Estimated by a model fitted to DFT

tetragonal WSi2(110) on tetragonal TaMoN(001) by ML-estimated r2SCAN+rVV10 => work of separation (WoS) 2.1 J m-2
cubic Al(111) on hexagonal NbN(10-10) by ML-estimated r2SCAN+rVV10 => work of separation (WoS) 2.14 J m-2
cubic LaSb(100) on hexagonal Hf(0001) by ML-estimated r2SCAN+rVV10 => work of separation (WoS) 2.04 J m-2
Pm-3m SrTl(110) on Fm-3m Ir(110) by ML-estimated r2SCAN+rVV10 => work of separation (WoS) 3.09 J m-2
TiSi2(010) [Cmcm] on orthorhombic Zr2Se(110) by ML-estimated r2SCAN+rVV10 => work of separation (WoS) 3.7 J m-2
orthorhombic V2C(010) on orthorhombic BaBr2(101) by ML-estimated r2SCAN+rVV10 (remark: this method failed a lab check: work of separation) => work of separation (WoS) 1.06 J m-2
cubic Ag(111) on tetragonal CoGa3(111) by ML-estimated r2SCAN+rVV10 => work of separation (WoS) 1.89 J m-2
cubic Fe(100) on rhombohedral CaSnO3(10-14) by ML-estimated r2SCAN+rVV10 (remark: this method failed a lab check: work of separation) => work of separation (WoS) 1.83 J m-2